ML-r2SCAN and HSE06 gives IrNbO₁₂P₃ in No. 8 a largest piezoelectric shear constant d of 6.2 pC/N.